Surrogate-model predictions

[surrogate r²SCAN+rVV10] VB2(10-12) [P6/mmm] covered by TaB2(10-11) [P6/mmm]: work of separation = 3.49 J/m²
[surrogate r²SCAN+rVV10] Li(111) [Im-3m] covered by Zr2InN(0001) [P63/mmc]: work of separation = 1.86 J/m²
[surrogate r²SCAN+rVV10] Y2C3(100) [I-43d] covered by WSi2(001) [I4/mmm]: work of separation = 2.35 J/m²
[surrogate r²SCAN+rVV10] YSi2(103) [I41/amd] covered by Ti3Al(10-10) [P63/mmc]: work of separation = 3.07 J/m²